The numbers that follow are not calculations or measurements: all are machine-learned estimates of what the specified method would give. Some random noise has been added.

Density functional theory with ML-DFT-HSE06 puts the binding energy (energy cost of separating the pair) for neutral defects for a F_O-Bi_O pair in alpha-alumina at 3.96 eV.
Property: relaxed separation energy per unit area; system: the CuPd(110)/IrO2(100) (rutile type) interface with 9.4 H atoms per square nanometre (remark: this method has passed no lab check, and failed one on pairs that react); ML-r2SCAN+rVV10 value: 1.67 J m⁻².
ML-DFT-r2SCAN relaxed work of separation (cost per unit area of detaching the film, with the impurity on the more favourable face) for In2O3(0001) (corundum structure) coated with Ru(0001), with O at 12.7 atoms per nm² at the boundary (remark: not checked against measurements): 0.3 J m⁻².
[ML-DFT-r2SCAN] The interface segregation energy (lowest-energy interface site minus semiconductor bulk site) for the Mo_i defect at the plane of contact between Cd and Si(110) (remark: an idealized interface) is -0.9 eV.
System: a vacancy of Ge next to Na on Ge's site in zinc-blende SiGe (F-43m, an ordered alloy); functional: ML-DFT-HSE06; E_bind (neutral pair from neutral constituents, energy released on pairing): 2.7 eV.
